rhombohedral Dy1 Tb1 Te2 (R-3m, #166), Dy_i migration, path: the easiest / ML-r²SCAN on a learned potential's paths / migration barrier 0.7 eV
orthorhombic Ba3 Ge2 In2 (Immm, #71), indium vacancy hopping, path: the easiest / ML-r²SCAN on a learned potential's paths / migration barrier 1.0 eV
monoclinic Au2 Ba6 N1 (P21/c, #14), nitrogen vacancy hopping, path: the easiest / ML-r²SCAN on a learned potential's paths / migration barrier 1.4 eV
monoclinic O13 P3 Sn3 (P21/m, #11), oxygen vacancy hopping, ion charge: -2, path: the easiest / ML-r²SCAN on a learned potential's paths / migration barrier 0.9 eV
rhombohedral Li4 Nb3 O12 Sb1 (R3, #146), lithium vacancy hopping, ion charge: 1, path: the easiest / ML-r²SCAN on a learned potential's paths / migration barrier 1.3 eV
monoclinic Ca2 O18 Ra1 W3 Zr3 (Cc, #9), Ca_i migration, ion charge: 2, path: the easiest / ML-HSE06 on a learned potential's paths / migration barrier 1.0 eV
wurtz-stannite Ag2CdGeSe4, Ag_i migration, ion charge: 1, path: the easiest / ML-HSE06 on a learned potential's paths / migration barrier 0.2 eV
Na2MgZnP2 (P-6m2), Na migration by the vacancy mechanism, charge: 3, path: the easiest / ML-r²SCAN on a learned potential's paths / migration barrier 0.5 eV
Ti3ZnHgO8 (Imm2), O migration by the vacancy mechanism, charge: -2, path: the easiest / ML-r²SCAN on a learned potential's paths / migration barrier 0.7 eV
AuRe (P-6m2), Re migration by the interstitial mechanism, path: the easiest / ML-r²SCAN on a learned potential's paths / migration barrier 0.7 eV
rhombohedral Mg2 Ni9 Zr1 (R-3m, #166), nickel vacancy hopping, path: the easiest / ML-r²SCAN on a learned potential's paths / migration barrier 1.2 eV
trigonal Hf1 Mn1 O3 (P31m, #157), manganese vacancy hopping, ion charge: 1, path: the easiest / ML-r²SCAN+U on a learned potential's paths / migration barrier 1.4 eV
orthorhombic Ir1 O8 Ru3 (Immm, #71), oxygen vacancy hopping, path: the easiest / ML-r²SCAN on a learned potential's paths / migration barrier 2.2 eV
triclinic Al1 B1 Cu1 Mg1 Sb1 (P1, #1), boron vacancy hopping, path: the easiest / ML-r²SCAN on a learned potential's paths / migration barrier 2.0 eV
monoclinic Ba1 O8 P2 Ta1 (C2/m, #12), barium vacancy hopping, ion charge: 2, path: the easiest / ML-r²SCAN on a learned potential's paths / migration barrier 1.8 eV
monoclinic La2 Mo1 Te6 (P21/c, #14), La_i migration, ion charge: 3, path: the easiest / ML-r²SCAN on a learned potential's paths / migration barrier 0.9 eV
triclinic Bi4 P6 Se18 (P-1, #2), Bi_i migration, ion charge: 2, path: the easiest / ML-HSE06 on a learned potential's paths / migration barrier 0.8 eV
cubic Al1 Ca2 Nb1 O6 (Fm-3m, #225), oxygen vacancy hopping, ion charge: -2, path: the easiest / ML-HSE06 on a learned potential's paths / migration barrier 0.7 eV
BeS (P63mc), Be migration by the vacancy mechanism, charge: 2, path: the easiest / ML-r²SCAN on a learned potential's paths / migration barrier 1.5 eV
tetragonal Cu1 Sc1 Se2 (I-42d, #122), copper vacancy hopping, path: the easiest / ML-r²SCAN on a learned potential's paths / migration barrier 0.6 eV
tetragonal Co1 Cu2 S4 Sn1 (I-42m, #121), copper vacancy hopping, ion charge: 1, path: the easiest / ML-r²SCAN on a learned potential's paths / migration barrier 1.0 eV
SrTiO3 (P4mm), Sr migration by the vacancy mechanism, charge: 2, path: the easiest / ML-r²SCAN on a learned potential's paths / migration barrier 4.1 eV
cubic B3 Eu1 (Pm-3m, #221), B_i migration, path: the easiest / ML-r²SCAN on a learned potential's paths / migration barrier 0.6 eV
Lu2Te3 (Fddd), Lu migration by the interstitial mechanism, charge: 3, path: the easiest / ML-HSE06 on a learned potential's paths / migration barrier 2.0 eV